# Learned estimates of DFT results for real and hypothetical materials

ML-r2SCAN meta-GGA predicts that AuCuGa (#189) has a bulk modulus B of 129 GPa.
ML-r2SCAN+rVV10 with HSE06 band edges gives a lithium-on-magnesium substitution in ordered MgSe₀.₇₅S₀.₂₅ (#31) (in the growth that favours it most) (remark: further charges may be stable) a defect formation energy with EF halfway between the VBM and CBM of 0.29 eV.
ML-r2SCAN+rVV10 with HSE06 band edges predicts that La(111) on Al2O3(0001) (corundum structure) has a φBn of 3.51 eV.
ML-r2SCAN meta-GGA predicts that a Pt₂Sn₃/AlN (101̄0) Schottky junction has an interface energy E_int of 2.09 J m-2.
ML-r2SCAN and r2SCAN+rVV10 predicts that ordered CaSe₀.₅S₀.₅ (#166) has a static εr of 10.6.
ML-r2SCAN meta-GGA gives Co₉Rh₆Ru₃ScZr₅ (#65) a plasma frequency of 3.19 eV.
ML-HSE06 hybrid DFT predicts that a hydrogen interstitial in S₄SrY₂ (#63) (remark: further charges may be stable) has a (+1/0) CTL above the VBM of 2.19 eV.
ML-r2SCAN+rVV10 with HSE06 band edges gives P41212 SiO2(001) on Pnma Sr3GeO(010) a band offset VBM(SiO₂) − VBM(Sr₃GeO) of -5.55 eV.
ML-r2SCAN with HSE06 band edges gives a Ca₂N/3C-SiC (110) Schottky junction (remark: this method failed a lab check) a φBn of 0.78 eV.
ML-r2SCAN+D3 gives As₁₄Ga₇₉Sb₇ glass (remark: a learned potential made the glass) an energy of formation of -0.41 eV/atom.
ML-r2SCAN meta-GGA gives a neutral vacancy on the palladium sublattice in La₆Pd₂Sn (#166) (Pd-rich) a defect formation energy of 2.10 eV.
ML-r2SCAN+U+rVV10 and HSE06 gives CoF₁₂Ta₂ (#2) a static εr of 5.36.
ML-r2SCAN meta-GGA gives a (011̄2) slab of CeSi₂Zn (#164) a vacuum work function of 3.80 eV.
ML-r2SCAN meta-GGA gives a ZrGa₂/GaN (101̄0) Schottky junction an interface energy E_int of 1.10 J m-2.
ML-r2SCAN meta-GGA predicts that Re₂Rh₃W (#51) has a predicted VBM–CBM gap of 0.00 eV.
ML-r2SCAN meta-GGA predicts that a (101) slab of GeIn₂Sb₂ (#139) has a surface energy of 0.31 J m-2.